| crystal | functional | remark | E_form [eV/atom] |
|---|---|---|---|
| melt-quenched amorphous SiAlYScOx (Si:Al:Y:Sc = 48:41:6:5) | ML-r²SCAN | a learned potential made the glass | -3.1 |